YPb3 on BeTe(001) was studied in ML-r2SCAN with HSE06 band edges (remark: this method failed a lab check), where its electron barrier equals 1.46 eV.

orthorhombic Ti₃IrIn₂ [Cmmm] was studied in ML-r2SCAN meta-GGA, where its plasma frequency equals 2.49 eV.

A (100)-oriented surface of orthorhombic Rb₅SiAs₃ [Pnma] was studied in an ML model of the study of adsorption in HSE06+D4 (starting from r2SCAN+rVV10's structures), where its adsorption energy of H by HSE06+D4 equals 0.26 eV.

triclinic Tl₂ZrTa₂WO₁₁ [P1̄] (at 300 K) was studied in ML-r2SCAN meta-GGA, where its isotopically pure lattice thermal conductivity equals 1.41 W/(m K).

amorphous ScAlOx (Sc:Al = 50:50) was studied in ML-r2SCAN+rVV10 (remark: a learned potential made the glass), where its formation energy equals -3.51 eV/atom.

Within ML-r2SCAN+rVV10 with HSE06 band edges, the point defect I_Se in monoclinic Cu₂CdSnTe₂Se₂ [C2] (in the growth that favours it most) (remark: further charges may be stable) is found to have a formation energy with Fermi level in mid gap of 1.04 eV.

Within ML-r2SCAN+rVV10 with HSE06 band edges, the point defect Te_I in monoclinic Ba₃S₄I₂ [C2/c] (remark: further charges may be stable) is found to have a transition level above valence band (0/-1) of 0.93 eV.

I-42d SiO2(001) on Ia-3 La2O3(110) was studied in ML-r2SCAN+rVV10 with HSE06 band edges, where its valence offset (film less substrate) equals -2.31 eV.

Within ML-DD-r2SCANH with spin-orbit coupling, hexagonal K₃LaGe₂O₇ [P6₃/mmc] is found to have an estimated band gap of 6.97 eV.

hexagonal V₂In₃W₂N₄ [P6₃/mmc] was studied in ML-r2SCAN+rVV10, quasi-harmonic to first order, where its mean linear thermal expansion at 300 K by r2SCAN equals 8.0 10⁻⁶/K.

a-Ti₀.₉Si₀.₁O₁.₆ on a Si substrate was studied in ML-r2SCAN with hybrid band edges (remark: a learned potential made the glass; this method failed a lab check), where its electron barrier equals 0.21 eV.

Within ML-r2SCAN meta-GGA, Fe–Cu–Si–B glass (75 at.% Fe, 9 at.% Cu, 7 at.% Si and 9 at.% B) (remark: a learned potential made the glass) is found to have a formation energy of 0.05 eV/atom.

A dilute Cu solute in hexagonal Re [P6₃/mmc] was studied in ML-r2SCAN meta-GGA, where its heat of solution from its element equals 0.74 eV.

Au (111)/NdPt₂ (111) was studied in ML-r2SCAN+rVV10 (remark: this method failed a lab check), where its work of separation equals 3.08 J/m².

Fe–Ta–P glass (79 at.% Fe, 11 at.% Ta and 10 at.% P) was studied in ML-r2SCAN meta-GGA (remark: a learned potential made the glass), where its formation energy equals 0.00 eV/atom.

Within ML-r2SCAN meta-GGA, Re₃W on top of a-HfO₂ (remark: a learned potential made the glass; this method failed a lab check) is found to have an effective work function of 4.04 eV.